According to an ML model of a dielectric-dependent hybrid+SOC, K0.5Ag0.5Ta0.5Nb0.5O3/La0.5Y0.5ScO3 on K0.5Na0.5NbO3(001) (remark: this method failed a lab check) has a barrier height for holes going from the first layer to the second layer of 0.30 eV. At the ML model of a dielectric-dependent hybrid+SOC level, the junction between BaTi0.25Hf0.75O3 and potassium niobate on LSAT(001) (remark: this method failed a lab check) shows a barrier height for holes going from the first layer to the second layer of 0.01 eV.